Properties predicted by machine learning for real and hypothetical materials (not simulated directly)

[ML-r2SCAN] Ba3Nb6Ga3NO21 (P-1): hole effective mass m_p* = 11.4 m_0